compound, functional, free energy of grain boundary segregation [eV]
Cr in Co at 800 K, ML-DFT-r2SCAN, -0.20
Pt impurity in HCP Co at T = 550 K, ML-DFT-r2SCAN, -0.25
barium in silver at 850 K, ML-DFT-r2SCAN, -1.30
oxygen in molybdenum at 500 K, ML-DFT-r2SCAN, -2.69
arsenic in aluminum at 550 K, ML-DFT-r2SCAN, -0.49
sulfur in cobalt at 750 K, ML-DFT-r2SCAN, -1.03
V in Rh at 600 K, ML-DFT-r2SCAN, -0.13
rhenium in molybdenum at 650 K, ML-DFT-r2SCAN, -0.30